At the ML-DFT-r2SCAN level, Sc3MnCo2 (Pmma) shows an enthalpy of formation of -0.16 eV per atom. At the ML-DFT-r2SCAN level, Li2Ni4MgGe3 (P-4m2) shows an enthalpy of formation of -0.32 eV per atom.